Neural-network predictions for materials that may not exist (not calculations)

compound & method & remark & result \\
\hline
Pt solute in Rh at 650 K & ML-DFT-r2SCAN & - & intergranular segregation free energy -0.22 eV \\
hafnium zirconium tantalum oxide glass (Hf₀.₆₉Zr₀.₁₇Ta₀.₁₄O₂.₀₇) & ML-r2SCAN+rVV10 & a learned potential made the glass & energy of formation -3.62 eV/atom \\